At the ML-r2SCAN level, ZrS2Ga4 (P6/mmm) shows a plasma energy of 4.1 eV.